1. AuBiK2 (No. 63), calculated at 300 K: ML-r²SCAN isotopically pure lattice thermal conductivity 0.63 W m⁻¹ K⁻¹
2. Nd2Ca2O5/InGaAs2 heterojunction: ML-r2SCAN with hybrid band edges (remark: a learned potential made the glass; this method failed a lab check; 4f levels left out) conduction band offset (Nd2Ca2O5 minus InGaAs2) 2.34 eV
3. arsenene monolayer on a Mo(111) electrode: ML-r2SCAN+rVV10 ideal work of separation (unrelaxed) 4.41 J/m^2
4. Cu3Ge5InMg3Sc2 (No. 221): ML-r²SCAN bulk modulus K 82 GPa
5. CaIn2O4 (Fd-3m): ML-r2SCAN+rVV10 bulk modulus K 140 GPa
6. AgAlCd2S4 (No. 121), Al-site Si, optimal growth conditions for forming the defect: ML-r2SCAN with HSE06 band edges (remark: further charges may be stable) formation energy with the Fermi level at midgap 0.14 eV
7. ordered ZnSe0.2S0.8 (No. 119), S antisite on the Zn site, optimal growth conditions for forming the defect: ML-r2SCAN with HSE06 band edges (remark: further charges may be stable) formation energy with the Fermi level at midgap 2.57 eV
8. CuNaS4Se2 (No. 36), (110)-oriented surface: ML-r²SCAN IP 5.00 eV